A fitted model's guesses for real and hypothetical materials (not first-principles results).

ML-r²SCAN+rVV10 predicts that Mg(0001) on Ta2O5(111) (B-type pentoxide structure) (remark: this method failed a lab check) has a Wad (capped at 2γ_metal) of 1.0 J m-2.
ML-r²SCAN+rVV10 predicts that the Ir (001)/WSi2 (110) interface (remark: this method failed a lab check) has a Wad (capped at 2γ_metal) of 6 J m-2.
ML-r²SCAN+rVV10 predicts that Tl(0001) on W-ended WC(0001) (tungsten carbide structure) (remark: this method failed a lab check) has a Wad (capped at 2γ_metal) of 0.9 J m-2.
ML-r²SCAN+rVV10 gives the Ag (111)/W5Si3 (101) interface (remark: this method failed a lab check) a Wad (capped at 2γ_metal) of 2.5 J m-2.
ML-r²SCAN+rVV10 predicts that the W (110)/MoB (112) interface (remark: this method failed a lab check) has a Wad (capped at 2γ_metal) of 5 J m-2.
ML-r²SCAN+rVV10 gives the RuAl (110)/MgSiN2 (100) interface (remark: this method failed a lab check) a Wad (capped at 2γ_metal) of 2.3 J m-2.
ML-r²SCAN+rVV10 gives the Os (0001)/LaGaO3 (100) interface (remark: this method failed a lab check) a Wad (capped at 2γ_metal) of 1.8 J m-2.
ML-r²SCAN+rVV10 gives the Pd (111)/B-ended ScB2 (11−21) interface (remark: this method failed a lab check) a Wad (capped at 2γ_metal) of 3.9 J m-2.
ML-r²SCAN+rVV10 predicts that the Ir (001)/MoN (0001) interface (remark: this method failed a lab check) has a Wad (capped at 2γ_metal) of 3.9 J m-2.
ML-r²SCAN+rVV10 predicts that the Cu (001)/SrSnO3 (001) interface (remark: this method failed a lab check) has a Wad (capped at 2γ_metal) of 1.6 J m-2.
ML-r²SCAN+rVV10 gives the V (110)/corundum-type In2O3 (11−20) interface (remark: this method failed a lab check) a Wad (capped at 2γ_metal) of 4.1 J m-2.
ML-r²SCAN+rVV10 gives the Mo (110)/CaTiO3 (001) interface (remark: this method failed a lab check) a Wad (capped at 2γ_metal) of 2.0 J m-2.
ML-r²SCAN+rVV10 gives the Rh (111)/Sr-ended SrMoO3 (001) interface (remark: this method failed a lab check) a Wad (capped at 2γ_metal) of 1.6 J m-2.
ML-r²SCAN+rVV10 gives the Sb (0001)/HfC (110) interface (remark: this method failed a lab check) a Wad (capped at 2γ_metal) of 0.6 J m-2.
ML-r²SCAN+rVV10 predicts that Ir(001) on ReB2(11−20) (rhenium diboride structure) (remark: this method failed a lab check) has a Wad (capped at 2γ_metal) of 6 J m-2.
ML-r²SCAN+rVV10 predicts that the RuAl (110)/Ta-ended tungsten carbide-type TaN (10−12) interface (remark: this method failed a lab check) has a Wad (capped at 2γ_metal) of 4.3 J m-2.
ML-r²SCAN+rVV10 gives Sn(100) on Si-ended W5Si3(110) (W5Si3 structure) (remark: this method failed a lab check) a Wad (capped at 2γ_metal) of 1.2 J m-2.
ML-r²SCAN+rVV10 gives the Bi (0001)/Ti-ended Ti5Si3 (10−11) interface (remark: this method failed a lab check) a Wad (capped at 2γ_metal) of 0.6 J m-2.
ML-r²SCAN+rVV10 gives the RuAl (110)/Ta2C (01−12) interface (remark: this method failed a lab check) a Wad (capped at 2γ_metal) of 4.0 J m-2.
ML-r²SCAN+rVV10 predicts that Cu(001) on MoB2(10−14) (rhombohedral MoB2 structure) (remark: this method failed a lab check) has a Wad (capped at 2γ_metal) of 3.3 J m-2.
ML-r²SCAN+rVV10 gives the Ce (001)/α-cristobalite-type SiO2 (101) interface (remark: this method failed a lab check) a Wad (capped at 2γ_metal) of 0.47 J m-2.
ML-r²SCAN+rVV10 gives the Nb (110)/Si-ended W5Si3 (110) interface (remark: this method failed a lab check) a Wad (capped at 2γ_metal) of 4.1 J m-2.
ML-r²SCAN+rVV10 gives Al(001) on MoB(112) (α-MoB structure) (remark: this method failed a lab check) a Wad (capped at 2γ_metal) of 2.4 J m-2.
ML-r²SCAN+rVV10 predicts that the Sb (0001)/YAlO3 (100) interface (remark: this method failed a lab check) has a Wad (capped at 2γ_metal) of 0.41 J m-2.
ML-r²SCAN+rVV10 gives the Pd (001)/polar orthorhombic hafnia-type HfO2 (110) interface (remark: this method failed a lab check) a Wad (capped at 2γ_metal) of 1.7 J m-2.
ML-r²SCAN+rVV10 gives the CuAu (101)/YVO4 (100) interface (remark: this method failed a lab check) a Wad (capped at 2γ_metal) of 0.6 J m-2.
ML-r²SCAN+rVV10 gives the Sr (001)/Sr-ended SrVO3 (001) interface (remark: this method failed a lab check) a Wad (capped at 2γ_metal) of 0.9 J m-2.
ML-r²SCAN+rVV10 gives the Ba (110)/YF3 (001) interface (remark: this method failed a lab check) a Wad (capped at 2γ_metal) of 0.7 J m-2.
ML-r²SCAN+rVV10 gives Rh(001) on LiYF4(112) (scheelite structure) (remark: this method failed a lab check) a Wad (capped at 2γ_metal) of 0.6 J m-2.
ML-r²SCAN+rVV10 predicts that the Pb (001)/CaWO4 (112) interface (remark: this method failed a lab check) has a Wad (capped at 2γ_metal) of 0.33 J m-2.
ML-r²SCAN+rVV10 predicts that the Ba (110)/corundum-type Ga2O3 (01−12) interface (remark: this method failed a lab check) has a Wad (capped at 2γ_metal) of 0.9 J m-2.
ML-r²SCAN+rVV10 predicts that the Tl (0001)/NiGe (210) interface (remark: this method failed a lab check) has a Wad (capped at 2γ_metal) of 0.9 J m-2.